# Neural-network predictions for known or invented materials (not simulated directly)

Q: What does an ML model of a dielectric-dependent hybrid + spin-orbit coupling give for an YScO3/K0.5Na0.5NbO3 heterostructure (substrate: CaZrO3(001)) (remark: this method failed a lab check)?
A: The barrier height for electrons going from YScO3 to K0.5Na0.5NbO3 is -3.44 eV.

Q: What does an ML model of a dielectric-dependent hybrid + spin-orbit coupling give for a PbTiO3/BiScO3 heterostructure (substrate: K0.5Ag0.5NbO3(001)) (remark: this method failed a lab check)?
A: The barrier height for electrons going from PbTiO3 to BiScO3 is 1.02 eV.

Q: What does an ML model of a dielectric-dependent hybrid + spin-orbit coupling give for a KSbO3/KNb0.75Sb0.25O3 heterostructure (substrate: SrGeO3(001)) (remark: this method failed a lab check)?
A: The barrier height for electrons going from KSbO3 to KNb0.75Sb0.25O3 is 1.77 eV.

Q: What does an ML model of a dielectric-dependent hybrid + spin-orbit coupling give for a K0.5Ag0.5NbO3/Ba0.5Ca0.5SnO3 heterostructure (substrate: Ba0.5Ca0.5HfO3(001)) (remark: this method failed a lab check)?
A: The barrier height for electrons going from K0.5Ag0.5NbO3 to Ba0.5Ca0.5SnO3 is 0.24 eV.

Q: What does an ML model of a dielectric-dependent hybrid + spin-orbit coupling give for a β-(Al0.625Ga0.375)2O3/β-(Al0.25Ga0.75)2O3 heterostructure (substrate: β-Al0.25Ga1.75O3(010)) (remark: this method failed a lab check)?
A: The barrier height for electrons going from β-Al1.25Ga0.75O3 to β-Al0.5Ga1.5O3 is -0.83 eV.

Task: estimate the ML model of a dielectric-dependent hybrid + spin-orbit coupling result for a NaTaO3/Sr0.5Pb0.5TiO3 heterostructure (substrate: La0.5Y0.5ScO3(001)) (remark: this method failed a lab check).
Answer: barrier height for electrons going from NaTaO3 to Sr0.5Pb0.5TiO3 -0.38 eV

Task: estimate the ML model of a dielectric-dependent hybrid + spin-orbit coupling result for a KTaO3/Ba0.5Sr0.5Hf0.75Ti0.25O3 heterostructure (substrate: SrTiO3(001)) (remark: this method failed a lab check).
Answer: barrier height for electrons going from KTaO3 to Ba0.5Sr0.5Hf0.75Ti0.25O3 0.88 eV

Task: estimate the ML model of a dielectric-dependent hybrid + spin-orbit coupling result for a β-(Al0.375Ga0.625)2O3/β-Al0.25In0.5Ga1.25O3 heterostructure (substrate: β-Al1.5In0.5O3(010)) (remark: this method failed a lab check).
Answer: barrier height for electrons going from β-Al0.75Ga1.25O3 to β-Al0.25In0.5Ga1.25O3 -1.09 eV

Task: estimate the ML model of a dielectric-dependent hybrid + spin-orbit coupling result for a β-Al1.25In0.5Ga0.25O3/β-(Al0.375Ga0.625)2O3 heterostructure (substrate: β-Al1.25In0.5Ga0.25O3(010)) (remark: this method failed a lab check).
Answer: barrier height for electrons going from β-Al1.25In0.5Ga0.25O3 to β-Al0.75Ga1.25O3 0.36 eV

Q: What does an ML model of a dielectric-dependent hybrid + spin-orbit coupling give for a KNbO3/PbHfO3 heterostructure (substrate: PbHf0.25Ti0.75O3(001)) (remark: this method failed a lab check)?
A: The barrier height for electrons going from KNbO3 to PbHfO3 is 1.14 eV.

Q: What does an ML model of a dielectric-dependent hybrid + spin-orbit coupling give for a LaInO3/BaZrO3 heterostructure (substrate: SrZrO3(001)) (remark: this method failed a lab check)?
A: The barrier height for electrons going from LaInO3 to BaZrO3 is -0.01 eV.

Task: estimate the ML model of a dielectric-dependent hybrid + spin-orbit coupling result for a LaAl0.75Sc0.25O3/K0.5Ag0.5NbO3 heterostructure (substrate: PbHf0.5Sn0.5O3(001)) (remark: this method failed a lab check).
Answer: barrier height for electrons going from LaAl0.75Sc0.25O3 to K0.5Ag0.5NbO3 -2.77 eV

Task: estimate the ML model of a dielectric-dependent hybrid + spin-orbit coupling result for a BiLuO3/KTaO3 heterostructure (substrate: KTaO3(001)) (remark: this method failed a lab check).
Answer: barrier height for electrons going from BiLuO3 to KTaO3 -0.91 eV

Task: estimate the ML model of a dielectric-dependent hybrid + spin-orbit coupling result for a PbHf0.75Ti0.25O3/K0.5Na0.5NbO3 heterostructure (substrate: K0.5Na0.5NbO3(001)) (remark: this method failed a lab check).
Answer: barrier height for electrons going from PbHf0.75Ti0.25O3 to K0.5Na0.5NbO3 -0.91 eV

Task: estimate the ML model of a dielectric-dependent hybrid + spin-orbit coupling result for a BaSnO3/Sr0.5Ca0.5HfO3 heterostructure (substrate: BaSnO3(001)) (remark: this method failed a lab check).
Answer: barrier height for electrons going from BaSnO3 to Sr0.5Ca0.5HfO3 3.40 eV

Q: What does an ML model of a dielectric-dependent hybrid + spin-orbit coupling give for a PbHf0.25Sn0.75O3/NaSbO3 heterostructure (substrate: SrTiO3(001)) (remark: this method failed a lab check)?
A: The barrier height for electrons going from PbHf0.25Sn0.75O3 to NaSbO3 is -1.52 eV.

Q: What does an ML model of a dielectric-dependent hybrid + spin-orbit coupling give for SrZr0.25Hf0.75O3/Sr0.5Pb0.5SnO3 on NaTa0.75Nb0.25O3(001) (remark: this method failed a lab check)?
A: The barrier height for electrons going from SrZr0.25Hf0.75O3 to Sr0.5Pb0.5SnO3 is -1.81 eV.

Task: estimate the ML model of a dielectric-dependent hybrid + spin-orbit coupling result for a Ba0.5Sr0.5Hf0.5Sn0.5O3/SrZr0.75Hf0.25O3 heterostructure (substrate: LaSc0.5In0.5O3(001)) (remark: this method failed a lab check).
Answer: barrier height for electrons going from Ba0.5Sr0.5Hf0.5Sn0.5O3 to SrZr0.75Hf0.25O3 -0.61 eV

Q: What does an ML model of a dielectric-dependent hybrid + spin-orbit coupling give for a SrZr0.25Hf0.75O3/LaSc0.75In0.25O3 heterostructure (substrate: BiSc0.75In0.25O3(001)) (remark: this method failed a lab check)?
A: The barrier height for electrons going from SrZr0.25Hf0.75O3 to LaSc0.75In0.25O3 is 0.66 eV.

Task: estimate the ML model of a dielectric-dependent hybrid + spin-orbit coupling result for a β-Al0.5In0.25Ga1.25O3/β-AlGaO3 heterostructure (substrate: β-Al0.75In0.5Ga0.75O3(−201)) (remark: this method failed a lab check).
Answer: barrier height for electrons going from β-Al0.5In0.25Ga1.25O3 to β-AlGaO3 0.46 eV

Task: estimate the ML model of a dielectric-dependent hybrid + spin-orbit coupling result for a BiAl0.75Ga0.25O3/SrHf0.25Ti0.75O3 heterostructure (substrate: SrTiO3(001)) (remark: this method failed a lab check).
Answer: barrier height for electrons going from BiAl0.75Ga0.25O3 to SrHf0.25Ti0.75O3 0.13 eV

Task: estimate the ML model of a dielectric-dependent hybrid + spin-orbit coupling result for an AgNbO3/PbZrO3 heterostructure (substrate: BiAl0.5Y0.5O3(001)) (remark: this method failed a lab check).
Answer: barrier height for electrons going from AgNbO3 to PbZrO3 1.20 eV

Q: What does an ML model of a dielectric-dependent hybrid + spin-orbit coupling give for a β-Al0.5In0.5GaO3/β-(Al0.75In0.25)2O3 heterostructure (substrate: β-Al0.75In0.5Ga0.75O3(010)) (remark: this method failed a lab check)?
A: The barrier height for electrons going from β-Al0.5In0.5GaO3 to β-Al1.5In0.5O3 is 0.88 eV.

Q: What does an ML model of a dielectric-dependent hybrid + spin-orbit coupling give for β-Al1.5Ga0.5O3/β-Al0.5In0.5GaO3 on β-Al0.25Ga1.75O3(010) (remark: this method failed a lab check)?
A: The barrier height for electrons going from β-Al1.5Ga0.5O3 to β-Al0.5In0.5GaO3 is -1.64 eV.

Q: What does an ML model of a dielectric-dependent hybrid + spin-orbit coupling give for a β-(Al0.375Ga0.625)2O3/β-AlGaO3 heterostructure (substrate: β-Ga2O3(010)) (remark: this method failed a lab check)?
A: The barrier height for electrons going from β-Al0.75Ga1.25O3 to β-AlGaO3 is 0.31 eV.

Task: estimate the ML model of a dielectric-dependent hybrid + spin-orbit coupling result for a β-Ga2O3/β-(Al0.75Ga0.25)2O3 heterostructure (substrate: β-Ga2O3(010)) (remark: this method failed a lab check).
Answer: barrier height for electrons going from β-Ga2O3 to β-Al1.5Ga0.5O3 1.46 eV

Q: What does an ML model of a dielectric-dependent hybrid + spin-orbit coupling give for SrZr0.25Hf0.75O3/KNbO3 on CaSn0.25Ti0.75O3(001) (remark: this method failed a lab check)?
A: The barrier height for electrons going from SrZr0.25Hf0.75O3 to KNbO3 is -2.90 eV.

Task: estimate the ML model of a dielectric-dependent hybrid + spin-orbit coupling result for a β-(In0.125Ga0.875)2O3/β-Al0.25In0.5Ga1.25O3 heterostructure (substrate: β-In0.25Ga1.75O3(010)) (remark: this method failed a lab check).
Answer: barrier height for electrons going from β-In0.25Ga1.75O3 to β-Al0.25In0.5Ga1.25O3 -0.03 eV

Task: estimate the ML model of a dielectric-dependent hybrid + spin-orbit coupling result for a NaTaO3/YScO3 heterostructure (substrate: AgSbO3(001)) (remark: this method failed a lab check).
Answer: barrier height for electrons going from NaTaO3 to YScO3 2.67 eV

Task: estimate the ML model of a dielectric-dependent hybrid + spin-orbit coupling result for β-Al0.5In0.5GaO3/β-Sc2O3 on β-In0.5Ga1.5O3(010) (remark: this method failed a lab check).
Answer: barrier height for electrons going from β-Al0.5In0.5GaO3 to β-Sc2O3 1.34 eV

Q: What does an ML model of a dielectric-dependent hybrid + spin-orbit coupling give for a SrSnO3/SrZrO3 heterostructure (substrate: PrScO3(001)) (remark: this method failed a lab check)?
A: The barrier height for electrons going from SrSnO3 to SrZrO3 is 1.72 eV.

Task: estimate the ML model of a dielectric-dependent hybrid + spin-orbit coupling result for an Y0.5Bi0.5InO3/KTa0.75Sb0.25O3 heterostructure (substrate: Ba0.5Sr0.5TiO3(001)) (remark: this method failed a lab check).
Answer: barrier height for electrons going from Y0.5Bi0.5InO3 to KTa0.75Sb0.25O3 -1.18 eV